Estimated by a model fitted to DFT

## P6/mmm NbB2(0001) on F-43m ScAuSn(110)
surrogate r²SCAN+rVV10 results
remark: this method failed a lab check: work of separation
ideal work of separation (W_sep): 3.54 J/m²

## Fm-3m La(111) on R3m MoS2(0001)
surrogate r²SCAN+rVV10 results
remark: this method failed a lab check: work of separation
ideal work of separation (W_sep): 1.37 J/m²

## film of thortveitite-type Lu2Si2O7(010) on cubic Ag2O(110)
surrogate r²SCAN+rVV10 results
ideal work of separation (W_sep): 1.85 J/m²

## film of tetragonal TiAl(101) on hexagonal Ta2GaC(0001)
surrogate r²SCAN+rVV10 results
ideal work of separation (W_sep): 4.59 J/m²

## film of rock-salt PaN(100) on orthorhombic Zr2Se(110)
surrogate r²SCAN+rVV10 results
ideal work of separation (W_sep): 2.69 J/m²

## film of cubic ScPt3(100) on tetragonal Hf3Ge(100)
surrogate r²SCAN+rVV10 results
ideal work of separation (W_sep): 5 J/m²

## film of bcc K(111) on cubic ZrO2(111)
surrogate r²SCAN+rVV10 results
remark: this method failed a lab check: work of separation
ideal work of separation (W_sep): 0.61 J/m²

## film of cubic Ca(100) on tetragonal ZrS(001)
surrogate r²SCAN+rVV10 results
ideal work of separation (W_sep): 0.9 J/m²

## P6/mmm LaZn5(10-10) on Pnnm Zr2Se(010)
surrogate r²SCAN+rVV10 results
ideal work of separation (W_sep): 2.42 J/m²

## I41/amd Sn(100) on I41/a AgTcO4(101)
surrogate r²SCAN+rVV10 results
remark: this method failed a lab check: work of separation
ideal work of separation (W_sep): 0.78 J/m²

## film of orthorhombic Ag2GeS3(100) on monazite NdPO4(001)
surrogate r²SCAN+rVV10 results
ideal work of separation (W_sep): 0.38 J/m²

## film of bcc Mo(110) on monoclinic ScNbO4(11-1)
surrogate r²SCAN+rVV10 results
remark: this method failed a lab check: work of separation
ideal work of separation (W_sep): 1.93 J/m²

## Sn-ended Ti2SnC(0001)/Bi(0001) interface
surrogate r²SCAN+rVV10 results
remark: this method has passed no lab check, and failed one on pairs that react
separation work: 0.65 J/m²

## film of tetragonal Ti4O5(100) on orthorhombic PdP2O6(010)
surrogate r²SCAN+rVV10 results
remark: this method failed a lab check: work of separation
ideal work of separation (W_sep): 2.07 J/m²

## film of WC-type ZrTe(10-10) on chalcopyrite CuInTe2(110)
surrogate r²SCAN+rVV10 results
remark: this method failed a lab check: work of separation
ideal work of separation (W_sep): 0.24 J/m²

## film of hexagonal Ti(0001) on L12 NbRh3(110)
surrogate r²SCAN+rVV10 results
ideal work of separation (W_sep): 5.57 J/m²

## film of cubic ZrN(100) on rock-salt SrPo(100)
surrogate r²SCAN+rVV10 results
remark: this method failed a lab check: work of separation
ideal work of separation (W_sep): 0.79 J/m²

## film of hexagonal YGa2(0001) on monoclinic CuAl(001)
surrogate r²SCAN+rVV10 results
ideal work of separation (W_sep): 2.9 J/m²

## film of hexagonal ZrNi3(10-10) on orthorhombic Pd7Se4(100)
surrogate r²SCAN+rVV10 results
ideal work of separation (W_sep): 3.39 J/m²

## film of orthorhombic AlGaN2(010) [wurtzite (10-10)] on rhombohedral LiCoO2(10-14)
surrogate r²SCAN+rVV10 results
ideal work of separation (W_sep): 1.27 J/m²

## P-421c Pd4Se(100) on Pnma LaScO3(100)
surrogate r²SCAN+rVV10 results
remark: this method failed a lab check: work of separation
ideal work of separation (W_sep): 1.37 J/m²

## film of cubic HoTl(110) on monoclinic Pd7Se2(001)
surrogate r²SCAN+rVV10 results
ideal work of separation (W_sep): 3.16 J/m²

## film of tetragonal Cu2ZnGeS4(110) on cubic PbSe(100)
surrogate r²SCAN+rVV10 results
ideal work of separation (W_sep): 0.39 J/m²

## film of orthorhombic Fe3Al2Si4(001) on tetragonal Ti2N(110)
surrogate r²SCAN+rVV10 results
ideal work of separation (W_sep): 4.69 J/m²

## film of cubic GaAs(110) on rhombohedral KErTe2(10-14)
surrogate r²SCAN+rVV10 results
ideal work of separation (W_sep): 0.37 J/m²

## film of cubic HfW2(100) on Pu2C3-type Y2C3(100)
surrogate r²SCAN+rVV10 results
ideal work of separation (W_sep): 3.6 J/m²

## Fd-3m HfMo2(110) on F-43m AlSb(110)
surrogate r²SCAN+rVV10 results
remark: this method failed a lab check: work of separation
ideal work of separation (W_sep): 2.8 J/m²

## Pm-3m CoGa(110) on P63mc CdSe(11-20)
surrogate r²SCAN+rVV10 results
remark: this method failed a lab check: work of separation
ideal work of separation (W_sep): 1.02 J/m²

## film of orthorhombic SrZrO3(010) on cubic BaS(100)
surrogate r²SCAN+rVV10 results
ideal work of separation (W_sep): 0.72 J/m²

## Fm-3m Ag(110) on I41/a CaZnF4(101)
surrogate r²SCAN+rVV10 results
remark: this method failed a lab check: work of separation
ideal work of separation (W_sep): 0.68 J/m²

## film of bcc Cr(100) on orthorhombic FeAl3Si2(100)
surrogate r²SCAN+rVV10 results
ideal work of separation (W_sep): 3.26 J/m²

## film of orthorhombic RuB2(001) on hexagonal Pd2Si(11-21)
surrogate r²SCAN+rVV10 results
ideal work of separation (W_sep): 3.52 J/m²